Values estimated by a neural network for materials that may not exist (not simulated directly).

P6/mmm LaZn5(10-10) on Fm-3m Rb2PbCl6(110); ML-r²SCAN+rVV10 with HSE06 band edges (remark: this method failed a lab check); electron barrier: -0.37 eV
YSi₂(001) (I4₁/amd)/GaAs(100) (F4̄3m), lattice match 2; ML-r²SCAN+rVV10 with HSE06 band edges (remark: this method failed a lab check); electron barrier: 0.87 eV
MoO₂(001) (P4₂/mnm)/Bi₁₂GeO₂₀(110) (I23); ML-r²SCAN+rVV10 with HSE06 band edges (remark: this method failed a lab check); electron barrier: 0.88 eV
Im-3m W(111) on P-3m1 Ag2BaS2(0001); ML-r²SCAN+rVV10 with HSE06 band edges (remark: this method failed a lab check); electron barrier: -0.02 eV
Ra(110) (Im3̄m)/Rb₂Te(110) (Fm3̄m); ML-r²SCAN+rVV10 with HSE06 band edges (remark: this method failed a lab check); electron barrier: 0.20 eV
Ru(101̄0) (P6₃/mmc)/ZnSe(110) (F4̄3m); ML-r²SCAN+rVV10 with HSE06 band edges (remark: this method failed a lab check); electron barrier: 0.57 eV
Ta₂AlC(0001) (P6₃/mmc)/Ag₃PS₄(010) (Pmn2₁); ML-r²SCAN+rVV10 with HSE06 band edges (remark: this method failed a lab check); electron barrier: 1.45 eV
TiC(100) (Fm3̄m)/LaSeF(0001) (P6₃/mmc); ML-r²SCAN+rVV10 with HSE06 band edges (remark: this method failed a lab check); electron barrier: 0.87 eV
SrSn₂As₂(0001) (R3̄m)/NaH(100) (Fm3̄m); ML-r²SCAN+rVV10 with HSE06 band edges (remark: this method failed a lab check); electron barrier: 3.31 eV
MoP(0001) (P6̄m2)/AgInSe₂(101) (I4̄2d); ML-r²SCAN+rVV10 with HSE06 band edges (remark: this method failed a lab check); electron barrier: -0.03 eV
Fm-3m TiC(100) on Ibam SiSe2(010); ML-r²SCAN+rVV10 with HSE06 band edges (remark: this method failed a lab check); electron barrier: 0.61 eV
ThN(100) (Fm3̄m)/La₂O₃(110) (Ia3̄); ML-r²SCAN+rVV10 with HSE06 band edges (remark: this method failed a lab check); electron barrier: 0.61 eV